These calculated values have been blurred a little, so none is exact

Calculations on F_{O}-N_{O} in rutile GeO₂ with approximate DFT-HSE06 yield an association energy for neutral pair from neutral constituents (positive = bound) of 1.9 eV.

Calculations on F_{O}-Ga_{Al} in corundum (Al₂O₃) with approximate DFT-HSE06 (remark: some electrons of Ga_Al(-2) may be the host's own) yield an association energy for F_{O}⁺¹ + Ga_{Al}⁻² ⇌ (F_{O}-Ga_{Al})⁻¹ (positive = bound) of 2.3 eV.

Calculations on N_{O}-Si_{Ga} in ZnGaInO₄ (#10) (an ordered alloy) with approximate DFT-HSE06 yield an association energy for N_{O}⁺¹ + Si_{Ga}⁺¹ ⇌ (N_{O}-Si_{Ga})⁺² (positive = bound) of -0.05 eV.

Calculations on Cᵢ-Cᵢ in diamond cubic Si with approximate DFT-HSE06 yield an association energy for Cᵢ⁻¹ + Cᵢ⁰ ⇌ (Cᵢ-Cᵢ)⁻¹ (positive = bound) of 3.08 eV.

With approximate DFT-HSE06, we obtain for In_{Zn}-N_{O} in wurtzite ZnO an association energy for neutral pair from neutral constituents (positive = bound) of 2.55 eV.

With approximate DFT-HSE06, we obtain for Mg_{Si}-Hᵢ in β-Si₃N₄ an association energy for Fermi level at the valence band maximum (positive = bound) of 0.38 eV.

With approximate DFT-HSE06, we obtain for F_{O}-Sr_{Hf} in monoclinic HfO₂ (remark: the host may rearrange around F_O–Sr_Hf(+2); a lower state of F_O–Sr_Hf(+2) may be missing; the host may rearrange around Sr_Hf(+1)) an association energy for F_{O}⁺¹ + Sr_{Hf}⁺¹ ⇌ (F_{O}-Sr_{Hf})⁺² (positive = bound) of 0.27 eV.

With approximate DFT-HSE06, we obtain for Si_{Ge}-Si_{Ge} in diamond-cubic Ge an association energy for neutral pair from neutral constituents (positive = bound) of 0.07 eV.

Calculations on Mg_{Zr}-Fᵢ in monoclinic ZrO₂ (#14) with approximate DFT-HSE06 (remark: Mg_Zr–F_i can rearrange into a lower defect; F_i can rearrange into a lower defect) yield an association energy for Fermi level at the conduction band minimum (positive = bound) of -0.04 eV.

Calculations on C_{As}-V_{Al} in zinc-blende AlAs (#216) with approximate DFT-HSE06 (remark: C_As–v_Al can rearrange into a lower defect; v_Al can rearrange into a lower defect) yield an association energy for C_{As}⁻¹ + V_{Al}⁻¹ ⇌ (C_{As}-V_{Al})⁻² (positive = bound) of -0.67 eV.

Calculations on B_{Be}-V_{Be} in wurtzite BeO with approximate DFT-HSE06 yield an association energy for B_{Be}⁺¹ + V_{Be}⁻² ⇌ (B_{Be}-V_{Be})⁻¹ (positive = bound) of 1.91 eV.

With approximate DFT-HSE06, we obtain for Be_{Ga}-Hf_{Ga} in beta-Ga₂O₃ (#12) an association energy for neutral pair from neutral constituents (positive = bound) of 3.4 eV.

Calculations on C_{Ga}-Sn_{Ga} in wurtzite GaN (#186) with approximate DFT-HSE06 yield an association energy for Fermi level in the middle of the gap (positive = bound) of -0.19 eV.

With approximate DFT-HSE06, we obtain for Mg_{Si}-S_{O} in α-quartz SiO₂ (#154) (remark: the host may rearrange around Mg_Si(0)) an association energy for Mg_{Si}⁰ + S_{O}⁰ ⇌ (Mg_{Si}-S_{O})⁰ (positive = bound) of 4.36 eV.

With approximate DFT-HSE06, we obtain for N_{O}-Sc_{Hf} in ZrHfO₄ (#7) (an ordered alloy) an association energy for N_{O}⁺¹ + Sc_{Hf}⁻¹ ⇌ (N_{O}-Sc_{Hf})⁰ (positive = bound) of 0.34 eV.

With approximate DFT-HSE06, we obtain for Cd_{In}-O_{P} in ZB InP an association energy for neutral pair from neutral constituents (positive = bound) of 2.26 eV.